Read every value below as a machine-learned estimate of what the stated method would give, not as a calculation or measurement. Some random noise has been added.

The ML-r2SCAN result for the relaxed film-substrate work of separation of RuAl(110)/W-ended WC(0001) with 4.1 atoms of N per square nanometre between film and substrate (remark: not checked against measurements) is 3.6 J/m^2.
For a system consisting of TiN(001) on C49-type TiSi2(001) with O at 0.50 monolayer coverage trapped beneath the film (remark: this method has passed no lab check, and failed one on pairs that react), the ML-r2SCAN+rVV10 relaxed separation work (lower of the values for leaving the impurity on the film or on the substrate) is 1.30 J/m^2.
ML-r2SCAN+rVV10 predicts the work of separation for the CuAu(101)/rock salt-type TaN(110) interface with H at 2.4 atoms per nm² (remark: this method has passed no lab check, and failed one on pairs that react) to be 2.23 J/m^2.
With the ML-r2SCAN+rVV10 functional, the relaxed separation work for the W(110)/B-ended HfB2(0001) stack with C at 5.9 atoms per nm² between the layers (remark: this method has passed no lab check, and failed one on pairs that react) works out to 3.9 J/m^2.
The short answer is that the ML-r2SCAN+rVV10 interfacial work of separation (both surfaces relaxed, impurity retained by the one that binds it more strongly) for Na(110) in contact with Ru-ended RuSi(111) across an interface containing Cl at a dose of 1.1e15 cm^-2 (remark: this method has passed no lab check, and failed one on pairs that react) is about 1.2 J/m^2.
According to ML-r2SCAN, the relaxed separation work for Cu(001) on MoB(112) with 10.4 atoms of Mg per square nanometre trapped beneath the film (remark: not checked against measurements) equals 2.3 J/m^2.
When the Ag(111)/baddeleyite-type ZrO2(-111) stack with 7.5 atoms of S per square nanometre between the layers (remark: not checked against measurements) is treated with ML-r2SCAN, the relaxed separation work (lower of the values for leaving the impurity on the film or on the substrate) is 0.14 J/m^2.
In this work, the relaxed work of separation for an overlayer of Ta(110) on C-ended Ti3AlC(111) with Mg at an areal density of 6.7 nm^-2 at the buried interface (remark: not checked against measurements) at the ML-r2SCAN level is 2.13 J/m^2.
